These calculated values have been blurred a little, so none is exact.

Within the approximate r2SCAN approximation, the energy to transfer the dopant from the Al₀.₅Ga₀.₅As interior to the interface for F_i at the Al₀.₅Ga₀.₅As/GaAs(001) heterointerface (sheet concentration of 0.78×10¹⁴ atoms/cm²) takes the value about -0.11 eV.
Method: approximate r2SCAN; property: segregation energy from bulk Ge; structure: a substitutional Tl impurity (Ge or Si site) at the Ge-on-Si(110) interface (sheet concentration of 0.8×10¹⁴ atoms/cm²); value: about -0.02 eV.
This section concerns GaP on Si(001) with Zn incorporated on Si sites at the interface (sheet concentration of 1.69×10¹⁴ atoms/cm²), whose segregation energy from bulk Si in approximate HSE06 is about -0.92 eV.
According to approximate r2SCAN, the segregation energy from bulk Si for a substitutional Pb impurity (Ge or Si site) at the Ge-on-Si(001) interface (sheet concentration of 0.84×10¹⁴ atoms/cm²) equals -0.07 eV.
Applied to beryllium sitting on aluminum or gallium sites where the Al₀.₂₅Ga₀.₇₅N layer meets the underlying GaN(0001) (sheet concentration of 0.95×10¹⁴ atoms/cm²), approximate r2SCAN gives the energy to transfer the dopant from the Al₀.₂₅Ga₀.₇₅N interior to the interface as -0.15 eV.
The entry for tellurium substituted for germanium or silicon at the interface of Si₀.₅Ge₀.₅ grown on Si(110) (sheet concentration of 1.19×10¹⁴ atoms/cm²) (remark: the alloy is an ordered stand-in) records the approximate r2SCAN energy to transfer the dopant from the Si₀.₅Ge₀.₅ interior to the interface as about -0.05 eV.
Property: energy to transfer the dopant from the AlN interior to the interface; system: H_i at the AlN/GaN(0001) heterointerface (sheet concentration of 2.85×10¹⁴ atoms/cm²); approximate r2SCAN value: 0.04 eV.
In this work, the energy to transfer the dopant from the Si₀.₅Ge₀.₅ interior to the interface for phosphorus substituted for germanium or silicon at the interface of Si₀.₅Ge₀.₅ grown on Si(001) (sheet concentration of 1.69×10¹⁴ atoms/cm²) (remark: the alloy is an ordered stand-in) at the approximate HSE06 level is -0.1 eV.
Applied to H as an interstitial at the interface of AlAs on GaAs(001) (1.56×10¹⁴ per cm²) (remark: a nearly equal site gives another shift), approximate HSE06 gives the energy to transfer the dopant from the AlAs interior to the interface as about 0.0 eV.
